Calculated results with some random noise added

{"compound": "β-Si3N4", "system": "Al_Si-C_Si complex", "method": "approximate HSE06", "transition level above valence band (-1/-2) [eV]": 4.2}
{"compound": "monoclinic HfO2", "system": "indium replacing a hafnium atom next to titanium at a hafnium site", "method": "approximate HSE06", "location of ε(0/-1) above the valence band edge [eV]": 0.54}
{"compound": "quartz-type GeO2", "system": "-1 state of N_O with a neighbouring V_O", "method": "approximate HSE06", "remark": "At the highest saddle the closed shell isn't the lowest electronic state", "rate-limiting migration barrier (in all three dimensions) [eV]": 3.55}
{"compound": "YOF", "space_group": "R-3m", "system": "interstitial He atoms [0], rhombohedral", "method": "approximate HSE06", "long-range migration barrier (within the (0 0 1) plane) [eV]": 1.72}
{"compound": "monoclinic ZrO2", "system": "first-neighbour pair formed by a vacant O site and a vacant O site", "method": "approximate HSE06", "transition level above valence band (+4/+3) [eV]": 3.38}
{"compound": "α-Al2O3", "space_group": "R-3c", "system": "single F atom replacing O directly beside a single Zr atom replacing Al", "method": "approximate HSE06", "charge-neutral pair binding energy [eV]": 1.4}
{"compound": "4H-SiC", "space_group": "P63mc", "system": "P_C-P_Si pair", "method": "approximate HSE06", "reaction energy gain for P_C(+1) + P_Si(+1) → P_C–P_Si(+2) [eV]": -0.44}
{"compound": "TiO2", "space_group": "I41/amd", "system": "substitutional Sn on the Ti sublattice diffusing with a Ti vacancy with charge -4, anatase", "method": "approximate r2SCAN", "remark": "The r2SCAN search in 96 sites also met a path whose top is at only about 2.1 eV", "kinetic barrier to long-range diffusion (in all three dimensions) [eV]": 2.21}